| crystal | symmetry | method | result |
|---|---|---|---|
| O₂PdZn | P2₁/c | ML-r2SCAN+U | shear elastic modulus 35.6 GPa |
| AsNbO₅ | P2₁2₁2₁ | ML-r²SCAN | average linear thermal expansion coefficient at 300 K 6.0 ppm/°C |